1. Cs2ZrTe3 [P2_1/c], zirconium-on-tellurium antisite, in the growth that favours it most: ML-r²SCAN+rVV10 with HSE06 band edges (remark: further charges may be stable) formation energy with Fermi level in mid gap 2.40 eV
2. interface of ZnSe0.75Te0.25 with AlAs grown on Ge(110): ML-HSE06 + spin-orbit coupling (remark: this method failed a lab check) hole barrier from the first layer into the second -0.02 eV
3. Cs5Mg6 [P-6m2]: ML-r2SCAN energy of formation 0.10 eV/atom
4. film of crystalline Tl3Cd on amorphous Al2O3: ML-r2SCAN (remark: a learned potential made the glass; this method failed a lab check) effective work function 3.85 eV
5. ZnSiBi4PbO10 [P-1], (001) surface, from the bulk band edges: ML-r2SCAN ionization energy 5.25 eV
6. NaPbB5O9 [P2_1/c], substitutional holmium on the sodium site: ML-HSE06 (remark: further charges may be stable; 4f levels left out) transition level above valence band (0/-1) 5.25 eV
7. ZnIn2TeS3 [C2]: ML-r²SCAN and r²SCAN+rVV10 electronic permittivity 6.53
8. LiCa2CuSeS2 [R3m]: ML-GW (G₀W₀@r²SCAN) predicted band gap 2.69 eV
9. a-Si–Ta–La–O–N (24.9 at.% Si, 6.3 at.% Ta, 5.9 at.% La, 39.6 at.% O and 23.3 at.% N): ML-r2SCAN (remark: a learned potential made the glass) formation energy -2.29 eV/atom
10. TiMnSi2 [Pbam], paired Mn-on-Si and Si-on-Mn antisites, charge: 0: ML-r2SCAN energy to exchange two nearby atoms 2.17 eV
11. RuO2(110)/monolayer PtS2: ML-r²SCAN+rVV10 with HSE06 band edges (remark: this method failed a lab check) electron barrier 1.32 eV
12. CsTaWO6 [Ima2]: ML-r2SCAN bulk modulus 114 GPa
13. a-Si–Al–Ta–O (27.6 at.% Si, 5.5 at.% Al, 1 at.% Ta and 65.9 at.% O): ML-r²SCAN+rVV10 (remark: a learned potential made the glass) Young's modulus 70 GPa
14. CsInMo2O8 [P-3m1]: ML-r2SCAN hole mass 4.5 m_e
15. BaSr3O4 [Cmmm], substitutional lanthanum on the strontium site, in the growth that favours it most: ML-r²SCAN with HSE06 band edges (remark: further charges may be stable) formation energy with Fermi level in mid gap -1.72 eV
16. a-Si–La–Y–O (18.8 at.% Si, 12.7 at.% La, 4.7 at.% Y and 63.8 at.% O): ML-HSE06 (remark: a learned potential made the glass) predicted gap with tail states 5.76 eV
17. (210) PTeBr surface [F-43m]: ML-r²SCAN+rVV10 surface energy 0.18 J/m2
18. (311) Sc2Mn3 surface [Cmce]: ML-r2SCAN work function 3.48 eV
19. Si16S31 [P1], (1-12) surface: ML-r²SCAN+rVV10 ionization energy 6.10 eV
20. KLaO2 [C2/c]: ML-r2SCAN electronic permittivity by r2SCAN 3.49
21. interface of NaTaO3 with CaHf0.75Ti0.25O3 grown on SrTiO3(001): an ML model of a dielectric-dependent hybrid + spin-orbit coupling (remark: this method failed a lab check) electron barrier from the first layer into the second 0.73 eV
22. Ba3Mn2Fe13RuO24 [R3m]: ML-r²SCAN+U hole mass 10.8 m_e
23. Fe(110)/CuAl2-type Ni2B(101) interface: ML-r²SCAN+rVV10 (remark: this method failed a lab check) work of separation 4.68 J/m²
24. AgCuZnOS4 [Pc], (012) surface: ML-r2SCAN ionization energy 5.36 eV